Estimated by a model fitted to DFT

monoclinic ZrO2 [P21/c], B on Zr's site next to a vacancy of O by estimated HSE (remark: shallow levels aren't counted) → double acceptor level (-1/-2) above Ev 5 eV
3C-carborundum [F4̄3m], potassium-phosphorus pair (K_Si–P_Si) by ML-HSE (remark: shallow levels aren't counted) → donor level (+1/0) above Ev 0.49 eV
quartz (silicon(IV) oxide) [P3₂21], germanium-sodium pair (Ge_Si–Na_Si) by surrogate HSE (remark: shallow levels aren't counted) → donor level (+1/0) above Ev 1.46 eV
monoclinic hafnium dioxide [P2₁/c], niobium-fluorine pair (Nb_Hf–Fᵢ) by ML-estimated HSE (remark: shallow levels aren't counted) → double acceptor level (-1/-2) above Ev 4.68 eV
anatase (titanium(IV) oxide), carbon-carbon pair (C_O–Cᵢ) by ML-estimated HSE (remark: shallow levels aren't counted) → transition level (+2/0) above Ev 3.36 eV
wurtzite GaN [P63mc], Si on Ga's site next to a vacancy of N by surrogate HSE (remark: shallow levels aren't counted) → transition level (+4/+2) above Ev 0.1 eV
rutile germanium oxide, aluminum-nickel pair (Al_Ge–Niᵢ) by ML-estimated HSE (remark: shallow levels aren't counted) → donor level (+1/0) above Ev 2.33 eV
tungstenite (tungsten(IV) sulfide) [P6₃/mmc], vacancy-fluorine pair (V_W–Fᵢ) by ML-predicted HSE (remark: shallow levels aren't counted) → acceptor level (0/-1) above Ev 0.06 eV
bixbyite indium sesquioxide, silicon-chromium pair (Si_In–Crᵢ) by ML-predicted HSE (remark: shallow levels aren't counted) → transition level (+4/+3) above Ev 0.99 eV
diamond cubic elemental silicon, bismuth-chlorine pair (Bi_Si–Clᵢ) by ML-predicted HSE (remark: shallow levels aren't counted) → transition level (+2/0) above Ev 0.61 eV
2H-aluminium nitride, iron-phosphorus pair (Fe_Al–P_Al) by ML-estimated HSE (remark: shallow levels aren't counted) → transition level (-1/-3) above Ev 5.32 eV
monoclinic gallia, carbon-gallium pair (C_Ga–Gaᵢ) by ML-estimated HSE (remark: shallow levels aren't counted) → transition level (+4/+2) above Ev 2.53 eV
indium gallium zinc oxide [P2/m], germanium-zinc pair (Ge_In–Zn_Ga), ordered alloy by ML-HSE (remark: shallow levels aren't counted) → donor level (+1/0) above Ev 0.37 eV
zinc-blende SiGe [F-43m], C on Si's site next to K on Si's site, an ordered alloy by ML-predicted HSE (remark: shallow levels aren't counted) → triple acceptor level (-2/-3) above Ev 1.1 eV